# Approximate values from a learned model for known or invented materials (not first-principles results)

With ML-r2SCAN, we obtain for manganese dissolved at low concentration in Ir (iridium) (space group Fm3̄m) an enthalpy of dissolution of the solute from its elemental form of -0.9 eV. Calculations on Cd2TiO4 (space group P2) with ML-r2SCAN yield a predicted bandgap energy of 2.2 eV. With ML-r2SCAN, we obtain for SnTeO (space group P2₁/c) an electronic dielectric permittivity εel (r2SCAN meta-GGA) of 8. Calculations on Fe₀.₇₁Sb₀.₁₇Ge₀.₁₂ amorphous alloy with ML-r²SCAN+rVV10 (remark: a learned potential made the glass) yield a ΔEf of 0.1 eV atom⁻¹.